ML-r2SCAN with HSE06 band edges gives interstitial beryllium (Be_{i}) in orthorhombic Al4BeP4Se in Pmn21, No. 31 (at the allowed chemical potentials that minimize its formation energy) (remark: further charges may be stable) a ΔHf (EF = E_VBM + Eg/2) of 1.54 eV.
ML-DFT-r2SCAN predicts that the (0001) face of hexagonal Ta4LaSe8 in P63/mmc, No. 194 has a WF of 2.31 eV.
ML-r2SCAN with HSE06 band edges gives an YCu2/4H-SiC(0001) stack (remark: this method failed a lab check) a Schottky barrier to the conduction band of 1.31 eV.
an ML model of the study of adsorption in HSE06 (starting from r2SCAN+rVV10's structures) predicts that the (013) face of orthorhombic HfNAs in Immm, No. 71 has a H adsorption energy (HSE06) of -0.36 eV.
ML-r2SCAN+rVV10 gives amorphous (SiO2)0.84(HfO2)0.16 (remark: a learned potential made the glass) a density of 3.13 g cm⁻³.
ML-r2SCAN+rVV10 with HSE06 band edges gives the cubic NaBr(100)/tetragonal AgAlSe2(101) interface a valence-band offset (NaBr minus AgAlSe2) of -1.73 eV.
ML-DFT-r2SCAN gives Li4Sm2Ga2Pt6Au7 in Fmmm a free-carrier plasma frequency of 3.88 eV.
ML-DFT-r2SCAN gives the (212) face of tetragonal Co2ScN3 in P4/mmm, No. 123 an E_ads(H) from r2SCAN of -0.86 eV.
ML-DFT-r2SCAN predicts that orthorhombic BiY3S2 in Immm, No. 71 has a predicted Eg of 0.00 eV.
ML-DFT-r2SCAN gives trigonal Pd3InZnNb in P3m1, No. 156 a predicted Eg of 0.00 eV.
ML-r2SCAN+rVV10 predicts that the (02-21) face of rhombohedral Sc3O3N in R-3m, No. 166 has a surface energy of 1.66 J/m^2.
ML-DFT-r2SCAN gives rhombohedral MoV4 in R-3m, No. 166 a formation energy of -0.05 eV per atom.
ML-DFT-r2SCAN predicts that a NbSn2/SiGe(110) stack has an interfacial energy per unit area (γ_int) of 0.93 J/m^2.
ML-r2SCAN with HSE06's shift predicts that amorphous Ga0.82B0.18O0.309N0.794 (remark: a learned potential made the glass; this method failed a lab check) has a predicted Tauc bandgap Eg of 2.92 eV.
ML-r2SCAN+rVV10 gives amorphous Si53Al27Zr20 oxide (remark: a learned potential made the glass) an energy of formation from the elements of -3.14 eV per atom.
ML-DFT-HSE06 predicts that monoclinic HfAl2Te3 in Cc, No. 9 has a predicted Eg of 0.28 eV.
ML-DFT-r2SCAN predicts that amorphous Si39La34Al27 oxynitride with 8% N (remark: a learned potential made the glass) has a form. energy of -3.12 eV per atom.
ML-DFT-r2SCAN predicts that a dilute W solute in Rh in Fm-3m has a dissolution energy from the elemental solute of -1.14 eV.
ML-r2SCAN, quasi-harmonic to first order gives monoclinic In9Rh2 in P21/c, No. 14 a r2SCAN-calculated average linear thermal expansivity at T = 300 K of 14.8 10⁻⁶/K.
ML-DFT-r2SCAN predicts that Sc4SiTeO2 in P2/m has a B0 of 105 GPa.
ML-DFT-r2SCAN predicts that the (100) surface of Ba7Pb3O2 in Cmmm has a WF of 2.20 eV.
ML-DFT-r2SCAN predicts that orthorhombic Al4Hf3P in Pbcn, No. 60 has a predicted Eg of 0.00 eV.
ML-HSE06 + SOC predicts that In0.25Ga0.75As/In0.3125Al0.6875As on InP(001) (remark: this method failed a lab check) has a conduction-band offset (In0.3125Al0.6875As minus In0.25Ga0.75As) of 0.73 eV.
ML-DFT-HSE06 predicts that trigonal Pu3YNa4S8 in P3m1, No. 156 has a predicted Eg of 2.10 eV.
ML-r2SCAN+rVV10 gives amorphous Si0.64Ge0.36O1.263N0.491 (remark: a learned potential made the glass) a density of 3.13 g cm⁻³.
ML-r2SCAN+rVV10 predicts that tetragonal ScCsO4 in P4/nbm, No. 125 has a directionally averaged lattice thermal conductivity κl at 300 K for a monoisotopic composition (Peierls–Boltzmann equation, r2SCAN) of 3.3 W/(m K).
ML-r2SCAN with HSE06 band edges gives a nitrogen substitutional on oxygen (NO) in tetragonal NbYO4 in I41/a, No. 88 (remark: further charges may be stable) a (+/0) donor level above the valence band of 1.95 eV.
ML-DFT-r2SCAN gives BaIr2Zn3 in Cmcm a free-carrier plasma frequency of 2.86 eV.
ML-r2SCAN+rVV10 gives orthorhombic W2C(101) grown on tetragonal HfO2(001) (remark: this method failed a lab check) an ideal work of separation of 2.31 J/m^2.
ML-DFT-r2SCAN gives tetragonal Ga4In4Zn5S17 in I-4, No. 82 an electronic contribution to the dielectric constant from r2SCAN of 5.60.
ML-r2SCAN with HSE06 band edges gives a Be5Au/InP(001) stack (remark: this method failed a lab check) a Schottky barrier to the conduction band of 0.27 eV.
ML-DFT-r2SCAN predicts that the (110) face of triclinic Ru3FeV in P-1, No. 2 has a surface energy of 2.70 J/m^2.